Crystal & Symmetry & Theory & Formation energy from the elements [eV/atom] \\
\hline
orthorhombic Gd-Zn-Au compound GdZn$_{2}$Au & Pmmn & ML-r2SCAN & -0.54 \\